amorphous Si58Ti36Sc6 oxide by ML-r²SCAN (remark: a learned potential made the glass) -> formation energy E$_{f}$ -2.99 eV/atom
orthorhombic MnO$_{5}$SiY (space group Pmmm) by ML-r2SCAN+U (remark: without LO-TO splitting) -> ω$_{max}$(Γ) 996 cm-1
orthorhombic Pt$_{2}$Th$_{2}$Zn (space group Immm) by ML-r²SCAN -> predicted electronic band gap 0.00 eV
cubic AlCrNb (space group F$\bar{4}$3m) by ML-r²SCAN -> plasma energy 1.75 eV
a-Si$_{0.56}$Al$_{0.34}$Na$_{0.1}$O$_{0.672}$N$_{0.672}$ by ML-r2SCAN+rVV10 (remark: a learned potential made the glass) -> tensile modulus 158 GPa
orthorhombic BiK$_{3}$La$_{2}$Se$_{6}$ (space group Imm2) by ML-HSE06 -> predicted electronic band gap 2.98 eV
triclinic Hg$_{2}$Na$_{2}$Rb$_{3}$S$_{4}$Se$_{5}$Tl (space group P1) by ML-r2SCAN+rVV10 -> electron band mass 0.72 mₑ
a-Ni$_{50}$Si$_{20}$H$_{30}$ (density 1.751 g/cm³) by ML-r2SCAN+rVV10 (remark: a learned potential made the glass) -> ΔE$_{f}$ -0.12 eV/atom